SrPd in Cmcm
functional: ML-r²SCAN
imaginary permittivity ε″ at 633 nm: 11.9

BaY2V3Sb7 in I41md
functional: ML-r²SCAN
imaginary permittivity ε″ at 633 nm: 16.1

Y4InS3 in I4/mmm
functional: ML-r²SCAN
imaginary permittivity ε″ at 633 nm: 11.1

LaMn3NiTe5Pd in P21/m
functional: ML-r²SCAN
imaginary permittivity ε″ at 633 nm: 11.8

V2NiPt9 in P4/mmm
functional: ML-r²SCAN
imaginary permittivity ε″ at 633 nm: 38.6

Sr2AgSn2 in Amm2
functional: ML-r²SCAN
imaginary permittivity ε″ at 633 nm: 16.4

ZrFeP in Pnma
functional: ML-r²SCAN
imaginary permittivity ε″ at 633 nm: 22.1

La2Pd3AuZn4 in P-4m2
functional: ML-r²SCAN
imaginary permittivity ε″ at 633 nm: 11.7

ThInRh in Pnma
functional: ML-r²SCAN
imaginary permittivity ε″ at 633 nm: 20.1

LaAgZn2 in Pnma
functional: ML-r²SCAN
imaginary permittivity ε″ at 633 nm: 20.4

La5Sn3 in I4/mcm
functional: ML-r²SCAN
imaginary permittivity ε″ at 633 nm: 17.6

Zr6RhNb in I4/mmm
functional: ML-r²SCAN
imaginary permittivity ε″ at 633 nm: 22.9

GaNi3Ru2W2 in R-3
functional: ML-r²SCAN
imaginary permittivity ε″ at 633 nm: 33.1

LiCeGe2 in Pnma
functional: ML-r²SCAN
imaginary permittivity ε″ at 633 nm: 15.4

CaAu3 in Pnma
functional: ML-r²SCAN
imaginary permittivity ε″ at 633 nm: 13.5

Al2V12PtAu in Ibam
functional: ML-r²SCAN
imaginary permittivity ε″ at 633 nm: 29.7